Estimates for ideal, clean interfaces

{"formula": "fluorite-type DyH2(111) deposited on rhombohedral SrSn2As2(0001)", "xc": "estimated r2SCAN+rVV10", "interfacial work of separation [J m-2]": 0.84}
{"formula": "Fm-3m Th(110) on Pca21 ZrO2(100)", "xc": "estimated r2SCAN+rVV10", "remark": "this method failed a lab check: work of separation", "interfacial work of separation [J m-2]": 1.53}
{"formula": "sulvanite-type Cu3VSe4(110) deposited on rhombohedral AlF3(10-14)", "xc": "estimated r2SCAN+rVV10", "interfacial work of separation [J m-2]": 0.53}
{"formula": "I4/mcm Ta2B(001) on Pm-3m KTaO3(100)", "xc": "estimated r2SCAN+rVV10", "remark": "this method failed a lab check: work of separation", "interfacial work of separation [J m-2]": 1}
{"formula": "cubic PmPo(100) deposited on L21 Co2MnSn(100)", "xc": "estimated r2SCAN+rVV10", "interfacial work of separation [J m-2]": 2.44}
{"formula": "orthorhombic Fe3Al2Si4(001) deposited on fcc Cu(110)", "xc": "estimated r2SCAN+rVV10", "interfacial work of separation [J m-2]": 3.17}
{"formula": "full-Heusler Co2FeAl(111) deposited on trigonal La2O2Se(0001)", "xc": "estimated r2SCAN+rVV10", "remark": "this method failed a lab check: work of separation", "interfacial work of separation [J m-2]": 2.38}
{"formula": "face-centered cubic Ni(100) deposited on trigonal La2O3(0001)", "xc": "estimated r2SCAN+rVV10", "remark": "this method failed a lab check: work of separation", "interfacial work of separation [J m-2]": 1.43}
{"formula": "cubic VN(100) deposited on tetragonal Cu2ZnGeSe4(001)", "xc": "estimated r2SCAN+rVV10", "remark": "this method failed a lab check: work of separation", "interfacial work of separation [J m-2]": 0.86}
{"formula": "B2 PrHg(110) deposited on cubic ZrB12(100)", "xc": "estimated r2SCAN+rVV10", "interfacial work of separation [J m-2]": 2.85}
{"formula": "Pnma PrScO3(100) on Fm-3m HfO2(110)", "xc": "estimated r2SCAN+rVV10", "interfacial work of separation [J m-2]": 1.97}
{"formula": "tetragonal TaRu(111) deposited on cubic HfW2(100)", "xc": "estimated r2SCAN+rVV10", "interfacial work of separation [J m-2]": 5.55}
{"formula": "cubic FeSi(110) deposited on half-Heusler NbFeSb(110)", "xc": "estimated r2SCAN+rVV10", "interfacial work of separation [J m-2]": 4.11}
{"formula": "tetragonal TiAl(101) deposited on defect chalcopyrite ZnAl2Se4(100)", "xc": "estimated r2SCAN+rVV10", "remark": "this method failed a lab check: work of separation", "interfacial work of separation [J m-2]": 1.15}
{"formula": "tetragonal Ta4N5(100) deposited on tetragonal CuAu(101)", "xc": "estimated r2SCAN+rVV10", "interfacial work of separation [J m-2]": 2.18}
{"formula": "P-31m Ta2N(0001) on Pm-3m HoTl(111)", "xc": "estimated r2SCAN+rVV10", "interfacial work of separation [J m-2]": 3.41}
{"formula": "cubic YIr2(100) deposited on post-perovskite CaPtO3(110)", "xc": "estimated r2SCAN+rVV10", "remark": "this method failed a lab check: work of separation", "interfacial work of separation [J m-2]": 3.89}
{"formula": "α-Th(110) deposited on tetragonal Mo5Ge3(110)", "xc": "estimated r2SCAN+rVV10", "interfacial work of separation [J m-2]": 2.92}
{"formula": "P4/nmm HfSiS(001) on R-3 Mo3Te4(01-12)", "xc": "estimated r2SCAN+rVV10", "interfacial work of separation [J m-2]": 0.28}
{"formula": "TiSi2(001) [Cmcm] deposited on olivine-type BeAl2O4(100)", "xc": "estimated r2SCAN+rVV10", "remark": "this method failed a lab check: work of separation", "interfacial work of separation [J m-2]": 1.32}
{"formula": "cubic Ir(111) deposited on trigonal HfTe2(0001)", "xc": "estimated r2SCAN+rVV10", "interfacial work of separation [J m-2]": 1.16}
{"formula": "hexagonal NiAs(10-11) deposited on hexagonal Zn(0001)", "xc": "estimated r2SCAN+rVV10", "interfacial work of separation [J m-2]": 1.85}
{"formula": "Fm-3m PtIn2(110) on P4/mmm FePd(101)", "xc": "estimated r2SCAN+rVV10", "interfacial work of separation [J m-2]": 2.61}
{"formula": "trigonal La2O3(01-11) deposited on scheelite-type CaWO4(001)", "xc": "estimated r2SCAN+rVV10", "interfacial work of separation [J m-2]": 1.06}
{"formula": "Al(111)/Sr-terminated orthorhombic perovskite-structured SrHfO3(101) stack", "xc": "estimated r2SCAN+rVV10", "remark": "this method failed a lab check: a work of adhesion's change between two substrates", "interfacial work of separation [J m-2]": 1.19}
{"formula": "tetragonal TiAl3(101) deposited on body-centered cubic Mo(111)", "xc": "estimated r2SCAN+rVV10", "interfacial work of separation [J m-2]": 4.41}
{"formula": "cubic GaAs(100) deposited on hexagonal WSe2(0001)", "xc": "estimated r2SCAN+rVV10", "interfacial work of separation [J m-2]": 0.34}
{"formula": "I4/mmm La2BiO2(103) on Fd-3m Ge(110)", "xc": "estimated r2SCAN+rVV10", "remark": "this method failed a lab check: work of separation", "interfacial work of separation [J m-2]": 1.23}
{"formula": "hexagonal Zr(10-11) deposited on orthorhombic NiSi(111)", "xc": "estimated r2SCAN+rVV10", "interfacial work of separation [J m-2]": 4.85}
{"formula": "NaCl-type HgPo(100) deposited on rhombohedral Bi2Te3(0001)", "xc": "estimated r2SCAN+rVV10", "remark": "this method failed a lab check: work of separation", "interfacial work of separation [J m-2]": 0.33}
{"formula": "La(001) on HfN(001) (rock salt structure)", "xc": "estimated r2SCAN+rVV10", "remark": "this method has passed no lab check, and failed one on pairs that react", "interfacial work of separation [J m-2]": 1.99}
{"formula": "Fd-3m NdMg2(111) on R-3c LaAlO3(0001)", "xc": "estimated r2SCAN+rVV10", "remark": "this method failed a lab check: work of separation", "interfacial work of separation [J m-2]": 1.43}